Estimated by a model fitted to DFT

- monoclinic NbSe₃(001)/tetragonal Hf₃Ge₂(110): ML-estimated r2SCAN+rVV10 work of separation 2.71 J/m²
- cubic HfC(100)/monoclinic TaS₃(102̄): ML-estimated r2SCAN+rVV10 work of separation 1.02 J/m²